orthorhombic RuTiSi4 in #22 was studied in ML-r²SCAN, where its elastic tensor component C11 equals 370 GPa. cubic Ga7Pt3 in #229 was studied in ML-r²SCAN, where its elastic tensor component C11 equals 205 GPa.